Rough figures, taken from calculations and perturbed at random.

Estimated electron barrier from the first layer into the second for the junction between β-(Al$_x$Ga$_{1-x}$)$_2$O$_3$ (x = 0.75) and β-(Al$_x$Ga$_{1-x}$)$_2$O$_3$ (x = 0.625) grown on β-Al$_{1.5}$Ga$_{0.5}$O$_3$(010) (approximate dielectric-dependent hybrid + spin-orbit coupling): about -0.22 eV.
System: the junction between Al$_x$Ga$_{1-x}$P (x = 0.8125) and AlAs$_{1-x}$P$_x$ (x = 0.875) grown on GaP(001); functional: approximate HSE06 + spin-orbit coupling; electron barrier from the first layer into the second: about 0.14 eV.
The approximate HSE06 + spin-orbit coupling value of the electron barrier from the first layer into the second for InAs0.125P0.875/In0.9375Ga0.0625As0.5P0.5 on InP(110) is -0.3 eV.
For the junction between GaP and Al$_x$Ga$_{1-x}$P (x = 0.625) grown on GaP(001), the electron barrier from the first layer into the second expected from approximate HSE06 + spin-orbit coupling is 0.0 eV.
Entry for KTaO3/LaAl0.75Lu0.25O3 on SrTiO3(001) (remark: this method failed a lab check: barrier for electrons): approximate dielectric-dependent hybrid + spin-orbit coupling electron barrier from the first layer into the second = 2.52 eV.
Within approximate HSE06 + spin-orbit coupling, the electron barrier from the first layer into the second for the junction between AlP and AlAs$_{1-x}$P$_x$ (x = 0.4375) grown on In$_{0.125}$Ga$_{0.875}$P(001) comes to about 0.13 eV.
Approximate HSE06 + spin-orbit coupling electron barrier from the first layer into the second for the junction between Si and Si$_{1-x}$Ge$_x$ (x = 0.71875) grown on Si(110): 0.4 eV.
According to approximate HSE06 + spin-orbit coupling, the electron barrier from the first layer into the second for Al0.1875Ga0.8125N/AlN on Al0.3125Ga0.6875N(0001) equals about 1.07 eV.
What does approximate HSE06 + spin-orbit coupling give for the electron barrier from the first layer into the second of the junction between In$_{0.3125}$Al$_{0.5625}$Ga$_{0.125}$As and InP grown on InP(001)? -0.17 eV.
In the case of the junction between InAs and GaAs$_{1-x}$Sb$_x$ (x = 0.75) grown on GaSb(001), the electron barrier from the first layer into the second from approximate HSE06 + spin-orbit coupling is about 0.40 eV.
The approximate HSE06 + spin-orbit coupling electron barrier from the first layer into the second for the junction between MgS$_{1-x}$Se$_x$ (x = 0.375) and Hg$_x$Mg$_{1-x}$S (x = 0.5) grown on InP(001) is -1.45 eV.
As for the junction between CdS$_{1-x}$Se$_x$ (x = 0.375) and Hg$_x$Zn$_{1-x}$Se (x = 0.4375) grown on Hg$_{0.4375}$Zn$_{0.5625}$Se(001), the electron barrier from the first layer into the second with approximate HSE06 + spin-orbit coupling comes out at -0.16 eV.
The approximate HSE06 + spin-orbit coupling number for the electron barrier from the first layer into the second of the junction between Si$_{1-x}$Ge$_x$ (x = 0.90625) and Si grown on Si(001) is about -0.46 eV.
